Au(001) on TiB(210) (FeB structure)
functional: ML-r2SCAN+rVV10
remark: this method failed a lab check
separation work: 3.28 J/m2

Sm₂Mn₁₅Al₂N₃ [I4/m]
functional: ML-r²SCAN
shear modulus of elasticity: 71 GPa

Ti₃Mn₄Ga [P4/mmm]
functional: ML-HSE
estimated band gap Eg: 0.00 eV

2L-MgGa₂Se₄
functional: ML-r2SCAN+rVV10
remark: this method failed a lab check
work of adhesion (Wad): 0.246 J/m2

AgIr₄Al₃Sn (001) [P4/nmm]
functional: ML-r²SCAN
surface formation energy: 0.54 J/m2

Y(0001) on ZrC(001) (rock salt structure)
functional: ML-r2SCAN+rVV10
remark: this method failed a lab check
separation work: 2.50 J/m2

Sb in W at 800 K
functional: ML-r²SCAN
free energy of solute segregation to grain boundaries: -1.81 eV

amorphous Si58La23Ti12Zr7 oxide
functional: ML-r²SCAN
remark: a learned potential made the glass
low-frequency dielectric constant: 10.6

I4/mmm calcium peroxide (001) on a P4̄m2 Al₂AsP(100) [zincblende (110)] substrate
functional: ML-r2SCAN+rVV10
remark: this method failed a lab check
ideal work of separation (W_sep): 1.93 J/m2

amorphous La55Al31Zr14 oxide
functional: ML-r2SCAN+rVV10
remark: a learned potential made the glass
ρ: 5.39 g/cm^3

Gd3Ho2W2O12 [Pm]
functional: ML-HSE
ε∞: 4.71

iridium(001) deposited on Mg-terminated cubic perovskite-structured potassium magnesium fluoride (001)
functional: ML-r2SCAN+rVV10
remark: this method failed a lab check
separation work: 0.61 J/m2

TaV₂MoO₆ [R3]
functional: ML-HSE
estimated band gap Eg: 2.01 eV

monolayer MoSSe (S side down) on NbSe2
functional: ML-r2SCAN+rVV10 with HSE06 band edges
remark: this method failed a lab check
n-type SBH: 1.18 eV

V₂ZnC [Cmcm]
functional: ML-r²SCAN
resistivity ρ at 300 K: 63 uOhm cm

fcc Rh, dilute solid solution of niobium
functional: ML-r²SCAN
ΔH_sol (elemental solute reference): -2.01 eV